# Properties predicted by machine learning for possibly hypothetical materials (not simulated directly)

Compound & Space group & System & Functional & Remark & Result \\
\hline
ScZr2Pd9 & P4/mmm & - & ML-r2SCAN & - & enthalpy of formation -0.9 eV atom⁻¹ \\
PtGa2O4 & Fd-3m & Pt vacancy, in the growth that favours it most & ML-r2SCAN with HSE06 band edges & further charges may be stable & ΔH$_f$ (E$_F$ = E$_{VBM}$ + E$_g$/2) 0.1 eV \\
Zn2InO4 & P-1 & F on O's site & ML-DD-RSH-CAM & further charges may be stable & (+1/0) donor level above the valence band 3.4 eV \\
CuLa$_2$Te$_3$ (copper lanthanum telluride) & Immm & - & ML-r2SCAN & - & estimated VBM–CBM gap 0.0 eV \\